Rough figures, taken from calculations and perturbed at random.

Going by approximate r2SCAN (Ansatz), the E_seg per defect for Co Σ11(113) GB + N_i (site 1, 2× supercell) should be -0.4 eV.
Going by approximate DFT (r2SCAN), the E_seg per defect for the Ru grain boundary on (11-23) with interstitial hole 2 occupied by S should be -2.72 eV.
The approximate DFT (r2SCAN) E_seg per defect for the O-doped Mo Σ3(112) GB (substitution at the open site) is about -1.80 eV.
For the E_seg per defect of a Σ3(111) molybdenum grain boundary containing a compressed-site vacancy, approximate r2SCAN (Ansatz, on a learned potential's structure, coarse mesh) yields -3.29 eV.
Density functional theory with approximate DFT (r2SCAN) puts the E_seg per defect for Cu Σ3(111) GB (variant 2) + O_i (site 1, 10× cell) at about -0.43 eV.
The approximate HSE06 (Ansatz, on a learned potential's structure, coarse mesh) functional places the E_seg per defect for a Σ5(310) grain boundary in molybdenum with sulfur atoms occupying interstices 1 and 3 at -3.1 eV.
Entry for a Σ13(134) grain boundary in Cu with S in hole 1 and O in hole 2 and O for its tight atom: approximate LDA (VASP, on a learned potential's structure) E_seg per defect = -1.3 eV.
The approximate DFT (r2SCAN) E_seg per defect for the Σ3(112) GB of Mo with O_i at site 1 and S_Mo at the loose site (3× cell) is -1.55 eV.
The predicted E_seg per defect for a Σ3(111) molybdenum grain boundary containing a compressed-site vacancy, using approximate HSE06 (Ansatz, on a learned potential's structure, mesh ang: 23), is -3.7 eV.
The value we adopt for the approximate HSE06 (VASP, on a learned potential's structure, coarse mesh) E_seg per defect of the P-doped Ir Σ11(113) grain boundary (substitution at the loose site) is about -1.68 eV.
